Approximate values: calculated results with some random noise added.

Modelling a tetragonal SnO2 (100)/trigonal HfSe2 (0001) stack with approximate r2SCAN+rVV10 with HSE06 band edges, one finds that the hole barrier from SnO2 into HfSe2 is about -2.5 eV.
The approximate r2SCAN+rVV10 with HSE06 band edges result for the hole barrier from NdOCl into TeO2 of a tetragonal NdOCl (001)/tetragonal TeO2 (100) stack (remark: 4f levels left out) is -1.27 eV.
In approximate r2SCAN+rVV10 with HSE06 band edges, the hole barrier from Ba3As2O8 into ScAlN2 associated with a rhombohedral Ba3As2O8 (0001)/orthorhombic ScAlN2 (100) [wurtzite (11-20)] stack is about -3.54 eV.
If approximate r2SCAN+rVV10 with HSE06 band edges is used for a cubic PbS (100)/hexagonal SrAgP (10-10) stack, the resulting hole barrier from PbS into SrAgP is about -0.63 eV.
With the approximate r2SCAN+rVV10 with HSE06 band edges functional, the hole barrier from Si into FeS2 for a cubic Si (100)/cubic FeS2 (100) stack works out to about 1.38 eV.
For a cubic CoAl2O4 (100)/cubic LiF (100) stack, the approximate r2SCAN+rVV10 with HSE06 band edges hole barrier from CoAl2O4 into LiF is 2.1 eV.
The approximate r2SCAN+rVV10 with HSE06 band edges prediction for the hole barrier from Sb2S3 into Cu2GeS3 of an orthorhombic Sb2S3 (101)/monoclinic Cu2GeS3 (010) stack is about -1.0 eV.
We report the approximate r2SCAN+rVV10 with HSE06 band edges hole barrier from MoSe2 into BN for a hexagonal MoSe2 (0001)/cubic BN (110) stack as 2.9 eV.
For Pmc21 ScAlN2(010) [wurtzite (10-10)] on R-3m RbTbS2(10-11) (remark: 4f levels left out), we find the approximate r2SCAN+rVV10 with HSE06 band edges hole barrier from ScAlN2 into RbTbS2 to be about 2.12 eV.
For a system consisting of a monoclinic SrNb2O6 (010)/rhombohedral PrAlO3 (10-14) stack (remark: 4f levels left out), the approximate r2SCAN+rVV10 with HSE06 band edges hole barrier from SrNb2O6 into PrAlO3 is about -0.8 eV.
When a cubic ZnGa2O4 (100)/tetragonal BaHfN2 (001) stack is treated with approximate r2SCAN+rVV10 with HSE06 band edges, the hole barrier from ZnGa2O4 into BaHfN2 is -3.34 eV.
Approximate r2SCAN+rVV10 with HSE06 band edges hole barrier from Mg2NF into PbTiO3 for a tetragonal Mg2NF (001)/tetragonal PbTiO3 (210) stack: 0.30 eV.
